Mn15Cr7Si7Sn5Ir7 (space group P21/m) was studied in ML-r2SCAN meta-GGA, where its product of resistivity and mean free path equals 37.0 ×10⁻¹⁶ Ω m².

Se2CuAsP (space group Pmmn) was studied in ML-r²SCAN+rVV10, where its product of resistivity and mean free path equals 30.3 ×10⁻¹⁶ Ω m².

Sc2Pd2Ag (space group P4/mbm) was studied in ML-r2SCAN meta-GGA, where its product of resistivity and mean free path equals 13.2 ×10⁻¹⁶ Ω m².

Ag2Zn2Ga (space group C2/c) was studied in ML-r2SCAN meta-GGA, where its product of resistivity and mean free path equals 11.6 ×10⁻¹⁶ Ω m².

La9Mg6Cu11Te3 (space group P-62m) was studied in ML-r2SCAN meta-GGA, where its product of resistivity and mean free path equals 30.1 ×10⁻¹⁶ Ω m².

Ga2Tc5Os5Pd2Au4 (space group C2/m) was studied in ML-r2SCAN meta-GGA, where its product of resistivity and mean free path equals 14.3 ×10⁻¹⁶ Ω m².

Within ML-r2SCAN meta-GGA, ZnNi12Si3 (space group P4/mmm) is found to have a product of resistivity and mean free path of 20.9 ×10⁻¹⁶ Ω m².

Within ML-r2SCAN meta-GGA, BaCaLa2Cu20 (space group Pmmm) is found to have a product of resistivity and mean free path of 14.8 ×10⁻¹⁶ Ω m².

Within ML-r²SCAN+U, Mg2MnGaS5 (space group Ima2) is found to have a product of resistivity and mean free path of 183 ×10⁻¹⁶ Ω m².

Sr4Pd2Au (space group Cm) was studied in ML-r2SCAN meta-GGA, where its product of resistivity and mean free path equals 36.9 ×10⁻¹⁶ Ω m².

BaAgAu2Si (space group P4/mmm) was studied in ML-r2SCAN meta-GGA, where its product of resistivity and mean free path equals 18.1 ×10⁻¹⁶ Ω m².

Pb2RhAu3Y4 (space group P-4m2) was studied in ML-r2SCAN meta-GGA, where its product of resistivity and mean free path equals 24.9 ×10⁻¹⁶ Ω m².

ordered Hf0.5Zr0.5 (space group P6/m) was studied in ML-r2SCAN meta-GGA, where its product of resistivity and mean free path equals 15.8 ×10⁻¹⁶ Ω m².

Within ML-r2SCAN meta-GGA, Cu10AgRh2S10 (space group Pmm2) is found to have a product of resistivity and mean free path of 37.9 ×10⁻¹⁶ Ω m².

Within ML-r2SCAN meta-GGA, Ca6BiSn3 (space group P21/m) is found to have a product of resistivity and mean free path of 94 ×10⁻¹⁶ Ω m².

Ni4Sn3Cr (space group P4/mmm) was studied in ML-r2SCAN meta-GGA, where its product of resistivity and mean free path equals 18.2 ×10⁻¹⁶ Ω m².